Estimated by a model fitted to DFT

Compound; Case; Functional; Binding energy (positive if they attract) (Ba_Hf(0) + La_Hf(0) → Ba_Hf–La_Hf(0)) [eV]
m-HfO2; Ba–La complex (Ba_Hf–La_Hf); ML-estimated HSE06; 0.7